Machine-learning estimates, not calculations

rutile TiO2 (P42/mnm), substitutional Ga on the Ti site and interstitial Cu on neighbouring sites | surrogate HSE06 | binding energy of the pair in charge state +3 0.36 eV
rutile SnO2 (P42/mnm), Ca-on-Sn substitution paired with Ti occupying one Sn site at nearest-neighbour distance | surrogate HSE06 | binding energy for Ca_Sn(0) + Ti_Sn(+1) → Ca_Sn–Ti_Sn(+1) 1.1 eV